Machine-learning estimates for possibly hypothetical materials

According to ML-HSE06, the (111) face of BiSeO3I (P2_1/c) (from the bulk band edges) has an electron affinity of 3.36 eV.